Approximate values from a learned model for known or invented materials (not simulated directly)

ML-r²SCAN+rVV10 run on I41/amd Sn(101)/F-43m YPtSb(110) (remark: this method failed a lab check) finished: ideal work of separation = 1.5 J/m^2
ML-r²SCAN+rVV10 run on C2/m Ni3Sn4(20-1)/P63/mmc InGaO3(10-10) (remark: this method failed a lab check) finished: ideal work of separation = 1.3 J/m^2
ML-r²SCAN+rVV10 run on P3221 SiO2(01-11)/P63/mmc Pt2B(0001) (remark: this method failed a lab check) finished: ideal work of separation = 1.7 J/m^2
ML-r²SCAN+rVV10 run on Pbcn MgNb2O6(110)/P63/mmc GaSe(0001) (remark: this method failed a lab check) finished: ideal work of separation = 0.3 J/m^2
ML-r²SCAN+rVV10 run on I-42d CdSnP2(101)/Fd-3m YPt2(110) (remark: this method failed a lab check) finished: ideal work of separation = 2.4 J/m^2
ML-r²SCAN+rVV10 run on Im-3m K(110)/P2/c Lu2WO6(100) (remark: this method failed a lab check) finished: ideal work of separation = 1.0 J/m^2
ML-r²SCAN+rVV10 run on P-421m BaS3(001)/Imma BaAg2(011) (remark: this method failed a lab check) finished: ideal work of separation = 1.6 J/m^2
ML-r²SCAN+rVV10 run on P63/m Nb3Se4(10-10)/Fm-3m HfC(100) (remark: this method failed a lab check) finished: ideal work of separation = 1.4 J/m^2
ML-r²SCAN+rVV10 run on Fddd TiSi2(001)/C2/c BiVO4(010) (remark: this method failed a lab check) finished: ideal work of separation = 1.8 J/m^2
ML-r²SCAN+rVV10 run on P-3m1 MgO2H2(0001)/Fm-3m Tl2PtCl6(111) (remark: this method failed a lab check) finished: ideal work of separation = 0.2 J/m^2
ML-r²SCAN+rVV10 run on R-3 CaSnF6(01-12)/P-3m1 HfS2(0001) (remark: this method failed a lab check) finished: ideal work of separation = 0.2 J/m^2
ML-r²SCAN+rVV10 run on Pm-3n V3Sb(100)/P63/mmc NiAs(10-11), lattice match 3 (remark: this method failed a lab check) finished: ideal work of separation = 3.5 J/m^2
ML-r²SCAN+rVV10 run on P41212 SiO2(100)/Fm-3m SrSe(100), lattice match 2 (remark: this method failed a lab check) finished: ideal work of separation = 1.6 J/m^2
ML-r²SCAN+rVV10 run on Pm-3m Ni3Ge(100)/Pnma HfSi(210) (remark: this method failed a lab check) finished: ideal work of separation = 4.6 J/m^2
ML-r²SCAN+rVV10 run on Fm-3m Cu(100)/Pnma NdScO3(100) (remark: this method failed a lab check) finished: ideal work of separation = 1.3 J/m^2
ML-r²SCAN+rVV10 run on P63/mmc PtSb(10-11) on P42/mnm CoF2(100) (remark: this method failed a lab check) finished: ideal work of separation = 0.6 J/m^2
ML-r²SCAN+rVV10 run on Fm-3m Co2MnSi(111)/Fm-3m Rh(100) (remark: this method failed a lab check) finished: ideal work of separation = 5.1 J/m^2
ML-r²SCAN+rVV10 run on R-3m NaHoS2(0001)/Pn-3m SiC2N4(111) (remark: this method failed a lab check) finished: ideal work of separation = 0.9 J/m^2
ML-r²SCAN+rVV10 run on I-42d CdSiAs2(101) on F-43m TaRuSb(110) (remark: this method failed a lab check) finished: ideal work of separation = 1.7 J/m^2
ML-r²SCAN+rVV10 run on Fm-3m LiF(100)/F-43m HoNiSb(110) (remark: this method failed a lab check) finished: ideal work of separation = 0.5 J/m^2
ML-r²SCAN+rVV10 run on P63/mmc Os(10-11)/Pbam PbHfO3(001) (remark: this method failed a lab check) finished: ideal work of separation = 2.1 J/m^2
ML-r²SCAN+rVV10 run on I4/m Ti5Te4(110)/P-4m2 Si3Ge(210) [diamond structure (310)] (remark: this method failed a lab check) finished: ideal work of separation = 1.1 J/m^2
ML-r²SCAN+rVV10 run on P4/mmm TiAlN2(001) [rock salt (100)]/P63mc BeO(10-10) (remark: this method failed a lab check) finished: ideal work of separation = 1.2 J/m^2
ML-r²SCAN+rVV10 run on Pm-3m HoHg(100) on P21/m MoTe2(001) (remark: this method failed a lab check) finished: ideal work of separation = 1.9 J/m^2